# Values estimated by a neural network

According to ML-r2SCAN, lutetium beryllium bismuth oxide (Lu2BeBi2O7) (C2) has a mean lattice thermal conductivity with one isotope of each element at 300 K by the Boltzmann equation in r2SCAN of 2.15 W/(m K).
According to ML-r2SCAN+U, germanous oxide (GeO) (P6_3mc) (at a temperature of 300 K) has an isotopically pure lattice thermal conductivity of 14.0 W/(m K).
According to ML-r2SCAN, calcium gallium rhodium oxide (Ca3GaRhO6) (R-3c) (at a temperature of 300 K) has an isotopically pure lattice thermal conductivity of 3.9 W/(m K).
At the ML-r2SCAN+rVV10 level, Sc2Pa2BiS11 (P-1) (at 300 K) shows an isotopically pure lattice thermal conductivity of 2.13 W/(m K).